The tabulated ML-estimated lattice parameter c of SmScSn (I4/mmm, tetragonal) is 1.795 nm.